1. Sc$_3$U$_6$Mn$_9$Si$_7$C$_4$ (space group #35): ML-r2SCAN meta-GGA Drude plasma energy ħΩ_p 1.0 eV
2. CoZnAl (space group #164): ML-r²SCAN+rVV10, from the Fermi surface average plasma frequency 3.8 eV
3. ScFeNiGa (space group F-43m): ML-r2SCAN meta-GGA Drude plasma energy ħΩ_p 2.5 eV
4. Y$_5$Mn$_{15}$Al$_{27}$Zn$_{18}$ (space group #63): ML-r2SCAN meta-GGA Drude plasma energy ħΩ_p 2.0 eV